Surrogate-model predictions

Formula  Symmetry  Case  Functional  Remark  Result
hexagonal La2O3  -  C_La substitution next to a strontium atom occupying a lanthanum site  estimated HSE06  -  binding energy (positive if they attract) (C_La(+2) + Sr_La(0) → C_La–Sr_La(+2)) 0.9 eV
m-HfO2  -  Y_Hf-N_i pair  ML-estimated HSE06  shallow levels aren't counted  +3/+2 thermodynamic level (from VBM) 0.11 eV
bulk 2H-MoS2  -  Al atom occupying a Mo site next to substitutional Cl on the S sublattice  ML-estimated HSE06  shallow levels aren't counted  distance of the -1/-2 level below the conduction band 0.63 eV
zinc-blende AlAs  -  complex of sulfur replacing an arsenic atom and an Al_i interstitial  ML-HSE06  -  neutral-state association energy 0.58 eV
HfZrO4  Pc  Be on Hf's site next to Ta on Hf's site, an ordered alloy  ML-estimated HSE06  -  energy gain upon Be_Hf(0) + Ta_Hf(+1) → Be_Hf–Ta_Hf(+1) 0.4 eV
cubic Sc2O3  -  Zn replacing a Sc atom next to Zr at a Sc site  ML-estimated HSE06  -  binding energy (positive if they attract) (Zn_Sc(-1) + Zr_Sc(+1) → Zn_Sc–Zr_Sc(0)) 0.44 eV
orthorhombic Si2N2O  -  Sc_Si substitutional defect as a nearest neighbour of the B-on-Si substitution  estimated HSE06  -  binding energy of the 0 complex 1.11 eV
θ-Al2O3  -  Nb substituting Al and migrating via a Al vacancy carrying total charge -1  ML-predicted r2SCAN  -  migration barrier 2.83 eV